Calculated results with some random noise added

At the approximate hybrid DFT (HSE06) level, Mg on Si's site next to N on C's site in 4H-SiC (P63mc) shows a transition level above valence band (+1/0) of 0.06 eV.
According to approximate hybrid DFT (HSE06), a vacancy of Al next to a vacancy of O in α-Al2O3 (R-3c) (remark: the host may rearrange around v_Al–v_O(+2)) has a transition level above valence band (+2/+1) of 0.69 eV.